ML estimates for known or invented materials (not calculations).

Within ML-PBEsol, the (0001) surface of Mg3AlSn4Pd8 intermetallic [R-3m] is found to have a γ_surf of 1.1 J/m².

The (110) surface of Li3Pd3Be2 intermetallic [P4mm] was studied in ML-PBEsol, where its γ_surf equals 1.2 J/m².

Within ML-r2SCAN, the (100) surface of LiMnCu6 intermetallic [Fm-3m] is found to have a γ_surf of 1.5 J/m².

The (10-11) surface of ytterbium gallium carbide (YbGaC3) [P6/mmm] was studied in ML-r2SCAN, where its γ_surf equals 1.2 J/m².

Within ML-r2SCAN+D4, the (0001) surface of MnTi2Te4 [P-3m1] is found to have a γ_surf of 0.1 J/m².

The (101) surface of KO2 (potassium superoxide) [Pnnm] was studied in ML-r2SCAN, where its γ_surf equals 0.2 J/m².

Within ML-r2SCAN, the (0001) surface of calcium tantalum oxide (Ca3Ta4O12) [P3] is found to have a γ_surf of 1.0 J/m².

The (0001) surface of magnesium palladium arsenide (MgPd6As4) [P-6m2] was studied in ML-r2SCAN, where its γ_surf equals 0.8 J/m².